{"formula": "PtN2S2", "sg": "No. 12", "case": "H interstitial (H_i)", "xc": "ML-r2SCAN+rVV10 with HSE06 band edges", "remark": "further charges may be stable", "ε(+/0) − E_v [eV]": 1.55}
{"formula": "Ag2FeI4", "sg": "I-42m", "case": "Sm on Fe's site", "xc": "ML-r2SCAN with HSE06 band edges", "remark": "further charges may be stable; 4f levels left out", "ε(+/0) − E_v [eV]": 1.52}
{"formula": "ZnGa2S4", "sg": "Fd-3m", "case": "Ga on Zn's site", "xc": "ML-r2SCAN with HSE06 band edges", "remark": "further charges may be stable", "ε(+/0) − E_v [eV]": 2.54}
{"formula": "indium disilicate", "sg": "No. 2", "case": "O interstitial (O_i)", "xc": "ML-hybrid DFT (HSE06)", "remark": "further charges may be stable", "ε(+/0) − E_v [eV]": 1.32}